formula	space group	method	Pugh's ratio B/G
VWTe₄	No. 8	ML-r²SCAN+rVV10	1.75